Estimated by a model fitted to DFT

tetragonal BaTiO3(100) covered by cubic Co(110) / estimated r2SCAN+rVV10 (remark: this method failed a lab check: work of separation) / W_sep 2.04 J m-2
cubic Ti3InN(110) covered by hexagonal Ti2AlC(0001) / estimated r2SCAN+rVV10 / W_sep 3.71 J m-2
tetragonal IrO2(101) covered by hexagonal Ti(0001) / estimated r2SCAN+rVV10 / W_sep 7.02 J m-2
monoclinic Y2MoO6(110) covered by cubic NdHg(111) / estimated r2SCAN+rVV10 (remark: this method failed a lab check: work of separation) / W_sep 1.88 J m-2
cubic TiN(100) covered by tetragonal TaAs(101) / estimated r2SCAN+rVV10 / W_sep 1.32 J m-2
tetragonal RbN3(101) covered by cubic NbC(100) / estimated r2SCAN+rVV10 (remark: this method failed a lab check: work of separation) / W_sep 0.58 J m-2
cubic TiRu(110) covered by hexagonal Nb2GaC(10-10) / estimated r2SCAN+rVV10 / W_sep 2.77 J m-2
Pt(001)/Si-terminated La2SiO5(010) interface / estimated r2SCAN+rVV10 (remark: this method failed a lab check: a work of adhesion's change between two substrates) / W_sep 0.95 J m-2
trigonal Ta2N(11-2-1) covered by hexagonal Ti3Al(10-10) / estimated r2SCAN+rVV10 / W_sep 4.32 J m-2
orthorhombic ZrPtGe(001) covered by cubic Co2FeAl(100) / estimated r2SCAN+rVV10 / W_sep 3.95 J m-2
rhombohedral LiTaO3(11-20) covered by orthorhombic V6Si5(110) / estimated r2SCAN+rVV10 (remark: this method failed a lab check: work of separation) / W_sep 1.78 J m-2
hexagonal Zr5Al3C(10-10) covered by cubic Nb(110) / estimated r2SCAN+rVV10 / W_sep 3.97 J m-2
Cmcm SrSn(010) on R-3m Bi2Te2Se(0001) / estimated r2SCAN+rVV10 (remark: this method failed a lab check: work of separation) / W_sep 0.73 J m-2
cubic Co2FeAl(111) covered by hexagonal WN(10-10) / estimated r2SCAN+rVV10 / W_sep 3.3 J m-2
rhombohedral CuInO2(01-12) covered by cubic MgPd(110) / estimated r2SCAN+rVV10 (remark: this method failed a lab check: work of separation) / W_sep 1.51 J m-2
Imma BaAg2(011) on P-62m CaP(10-10) / estimated r2SCAN+rVV10 (remark: this method failed a lab check: work of separation) / W_sep 1.05 J m-2
P63/mmc Lu(10-10) on P21/m ZrTe3(001) / estimated r2SCAN+rVV10 / W_sep 2.2 J m-2
tetragonal CuBS2(110) covered by hexagonal ZrB2(0001) / estimated r2SCAN+rVV10 (remark: this method failed a lab check: work of separation) / W_sep 2.73 J m-2
hexagonal NbN(10-11) covered by TiSi2(010) (Fddd) / estimated r2SCAN+rVV10 / W_sep 3.07 J m-2
orthorhombic KO(110) covered by hexagonal AlN(10-10) / estimated r2SCAN+rVV10 / W_sep 1.66 J m-2
cubic PdAs2(110) covered by tetragonal FeNi(101) / estimated r2SCAN+rVV10 / W_sep 2.47 J m-2
orthorhombic Bi2Al4O9(100) covered by cubic MgSe(100) / estimated r2SCAN+rVV10 / W_sep 0.21 J m-2
monoclinic AlNbO4(20-1) covered by monoclinic MoO2(10-1) / estimated r2SCAN+rVV10 (remark: this method failed a lab check: work of separation) / W_sep 0.84 J m-2
Im-3m Ta(110) on R-3 MgPdF6(11-20) / estimated r2SCAN+rVV10 (remark: this method failed a lab check: work of separation) / W_sep 5.48 J m-2